Predictions of a model fitted to DFT for possibly hypothetical materials (not first-principles results)

Formula & Space group & System & Theory & Remark & Result \\
\hline
PdSBr₂ & C2/c, no. 15 & (100) face & ML-DFT (r2SCAN) & - & surface energy 0.07 J/m² \\
Hg₀.₁₂₅Mg₀.₅₆₂₅Cd₀.₃₁₂₅Se₀.₄₃₇₅Te₀.₅₆₂₅/Cd₀.₇₅Zn₀.₂₅Se interface on Cd₀.₁₂₅Mg₀.₈₇₅Se₀.₅Te₀.₅(001) & - & - & ML-HSE06 + SOC & this method failed a lab check & electron barrier from the first layer into the second -0.58 eV \\
CaMoO₄ & Cmce, no. 64 & - & ML-DFT (r2SCAN) & - & electronic permittivity by r2SCAN 3.23 \\
MgHfCuIn & P4mm, no. 99 & - & ML-DFT (r2SCAN) & - & shear modulus 43.4 GPa \\